FrAlH₁₈C₂N₁₀ in P4/n by ML-r²SCAN+rVV10 → effective mass (holes) 7.8 m_0
Sc2GeSe4 in R-3m by ML-r²SCAN → effective mass (holes) 0.71 m_0
RbF·H2O in Cm by ML-r²SCAN+rVV10 → effective mass (holes) 10.8 m_0
P4Te3S3 in Cm by ML-r²SCAN+rVV10 → effective mass (holes) 0.42 m_0
RuWSe₄O₁₆ in P1̄ by ML-r²SCAN+U+rVV10 → effective mass (holes) 8.6 m_0
PdAgF<sub>6</sub> in P-1, triclinic by ML-r²SCAN → effective mass (holes) 5.7 m_0
C6F6CdBr2N4 in P21/c by ML-r²SCAN+rVV10 → effective mass (holes) 6.8 m_0
C<sub>14</sub>H<sub>12</sub>BrV<sub>5</sub>O<sub>2</sub> in P-1, triclinic by ML-r²SCAN+rVV10 → effective mass (holes) 16.7 m_0
Cs3NaRu2O8 in P-3m1 by ML-r²SCAN → effective mass (holes) 23.3 m_0
CsYMgCl₆ in P312 by ML-r²SCAN+rVV10 → effective mass (holes) 8.1 m_0
Cs<sub>2</sub>PbW<sub>3</sub>O<sub>12</sub> in C222<sub>1</sub>, orthorhombic by ML-r²SCAN → effective mass (holes) 4.4 m_0
Mn<sub>6</sub>BeV<sub>2</sub>Sb<sub>4</sub>O<sub>20</sub> in P1, triclinic by ML-r²SCAN+U → effective mass (holes) 12.1 m_0
Rb<sub>3</sub>V(O<sub>2</sub>)<sub>4</sub> in I-42m, tetragonal by ML-r²SCAN → effective mass (holes) 6.5 m_0
KCuSc2S4 in Cmcm by ML-r²SCAN → effective mass (holes) 0.80 m_0
Nb<sub>4</sub>SnGe<sub>2</sub>Mo<sub>2</sub>O<sub>18</sub> in I4/mmm, tetragonal by ML-r²SCAN → effective mass (holes) 3.20 m_0
AgLa<sub>9</sub>Sb<sub>4</sub>O<sub>24</sub> in R3m, rhombohedral by ML-r²SCAN → effective mass (holes) 11.9 m_0
Li<sub>2</sub>CuMgF<sub>6</sub> in P1, triclinic by ML-r²SCAN → effective mass (holes) 27.7 m_0
Cs<sub>2</sub>Sn<sub>3</sub>Te<sub>4</sub>As<sub>2</sub>Pb<sub>3</sub> in C2/c, monoclinic by ML-r²SCAN+rVV10 → effective mass (holes) 0.40 m_0
CsSmS2 in P63/mmc by ML-r²SCAN+rVV10 → effective mass (holes) 1.24 m_0
KNa<sub>3</sub>Mg<sub>3</sub>Cl<sub>10</sub> in I4/m, tetragonal by ML-r²SCAN+rVV10 → effective mass (holes) 4.8 m_0
BaInSb in P3m1, trigonal by ML-r²SCAN+rVV10 → effective mass (holes) 0.256 m_0
CdGa<sub>12</sub>P<sub>12</sub>S in R3, rhombohedral by ML-r²SCAN → effective mass (holes) 0.60 m_0
K<sub>2</sub>MnRh<sub>2</sub>Se<sub>6</sub> in P2<sub>1</sub>/c, monoclinic by ML-r²SCAN → effective mass (holes) 2.23 m_0
B6H14N4 in C2/c by ML-r²SCAN+rVV10 → effective mass (holes) 4.2 m_0
Rb3Mg3Te4P3S2O12 in P-1 by ML-r²SCAN+rVV10 → effective mass (holes) 2.78 m_0
C<sub>8</sub>H<sub>20</sub>I<sub>4</sub>N<sub>2</sub>Pb in P2<sub>1</sub>/c, monoclinic by ML-r²SCAN+rVV10 → effective mass (holes) 0.49 m_0
CsTlGeI4 in P21/m by ML-r²SCAN+U+rVV10 → effective mass (holes) 0.87 m_0
K₃SmSi₂O₇ in P6₃/mcm by ML-r²SCAN → effective mass (holes) 2.41 m_0
CsTl<sub>3</sub>Zn<sub>2</sub>Ag<sub>2</sub>F<sub>12</sub> in P4/mmm, tetragonal by ML-r²SCAN → effective mass (holes) 3.4 m_0
CaSrVO<sub>4</sub>F in C2/c, monoclinic by ML-r²SCAN → effective mass (holes) 5.7 m_0
ordered K<sub>0.5</sub>Na<sub>0.5</sub>AgTe in P-3m1, trigonal by ML-r²SCAN+rVV10 → effective mass (holes) 0.39 m_0
ordered Mg<sub>0.25</sub>Zn<sub>0.75</sub>Te in I-42m, tetragonal by ML-r²SCAN+rVV10 → effective mass (holes) 0.62 m_0